Compound & Space group & Theory & Result \\
\hline
Y2CuSn2 & C2/m & ML-r²SCAN & Poisson's ratio σ 0.263 \\
Y2AsSb & P4/mmm & ML-r²SCAN & electronic DOS g(E_F) 0.104 per eV per atom \\
MnSb4O12 & P1 & ML-r2SCAN+U & width of the magnon spectrum 1.66 meV \\
Sr3Cu2Mg2O5S2 & I4/mmm & ML-r²SCAN & max. phonon frequency 677 1/cm \\